ML-r²SCAN with HSE06 band edges predicts that ZrSi deposited on β-Ga2O3(100) (remark: this method failed a lab check) has an n-type Schottky barrier height of 0.13 eV.

ML-r²SCAN+rVV10 gives the fluorite-structured SrF2(110)–Ca(111) interface (remark: this method failed a lab check) an interfacial cleavage energy of 0.65 J/m^2.

ML-DFT-r2SCAN gives Bi5Sr3 (Cmmm) a bulk modulus of 37.6 GPa.

ML-r²SCAN+rVV10 gives a cubic TiW(100) [bcc (100)]/triclinic Fe3Al2Si3(001) stack (remark: this method failed a lab check) a work of separation (WoS) of 4.80 J/m^2.

ML-DFT-r2SCAN predicts that dilute-limit Nb incorporation in Zn (I4/mmm, #139) has a solution enthalpy referenced to the pure solute element of 0.25 eV.

ML-r²SCAN+rVV10 gives Ta2O4(CO3) (C2/c, #15) a predicted electronic band gap of 3.16 eV.

ML-DFT-r2SCAN predicts that non-crystalline Al-Si-O-N (cation ratio Al:Si = 70:30, N/(N+O) = 0.12) (remark: a learned potential made the glass) has a formation energy per atom of -2.79 eV atom⁻¹.

ML-DFT-r2SCAN gives AgPdRu3O11 (P4/m, #83) a bulk modulus of 104 GPa.

ML-DFT-r2SCAN predicts that the (0001) face of Mg3Rh4Cd (R-3m, #166) has an E_surf of 1.78 J/m^2.

ML-r²SCAN+rVV10 with HSE06 band edges predicts that the B2 TbMg(111)/tetragonal AlInAs2(100) [zincblende (110)] interface (remark: this method failed a lab check; 4f levels left out) has an n-type Schottky barrier height of 0.53 eV.

ML-r²SCAN+rVV10 predicts that Tb2GeTeSe2 (Imm2) has a modulus of elasticity in shear of 39.6 GPa.

ML-r²SCAN+rVV10 gives a tetragonal Ba4As2O(001)/cubic BaO(100) stack (remark: this method failed a lab check) a work of separation (WoS) of 0.62 J/m^2.

ML-r²SCAN+rVV10 predicts that Sn3Sb4 (R-3m) has a Drude plasma frequency of 5.22 eV.

ML-r²SCAN with HSE06 band edges gives interstitial H in Ag4HgGe2S7 (Cc) (in the growth that favours it most) (remark: further charges may be stable) a formation energy ΔEf with the Fermi level at the center of the bandgap of 0.77 eV.

ML-r²SCANh gives SrP32O47 (P1, #1) a predicted electronic band gap of 3.17 eV.

ML-DFT-r2SCAN gives Ca4Pt (P4/nbm, #125) a modulus of elasticity in shear of 14.5 GPa.